Compound; Functional; Remark; Work of separation with slabs frozen at the interface geometry [J/m2]
alumina with a PtTc metal gate; ML-r²SCAN; a learned potential made the glass; 1.71